Predictions of a model fitted to DFT (not calculations):

ML-DFT-r2SCAN run on PdW/a-ZrO2, with 4.5 O/nm² at the interface (remark: a learned potential made the glass) finished: work of adhesion Wad for rigid separation = 2.84 J/m²
ML-DFT-r2SCAN run on crystalline TaZr on amorphous ZrO2 (remark: a learned potential made the glass) finished: work of adhesion Wad for rigid separation = 4.05 J/m²